Estimated by a model fitted to DFT

ML-r2SCAN+rVV10 predicts that Im-3m V(111) on Pa-3 PdAs2(111) has a work of separation of 5 J/m².

ML-r2SCAN+rVV10 gives Fm-3m Cu(110) on P4/nmm LaOCl(001) (remark: this method failed a lab check: work of separation) a work of separation of 0.52 J/m².

ML-r2SCAN+rVV10 gives R-3m As(0001) on Cmcm Al2TiO5(011) (remark: this method failed a lab check: work of separation) a work of separation of 0.33 J/m².

ML-r2SCAN+rVV10 predicts that the Sr₂Ru₃O₁₀ (100) [C2/m]/YGe (001) [Cmcm] interface has a work of separation of 2.97 J/m².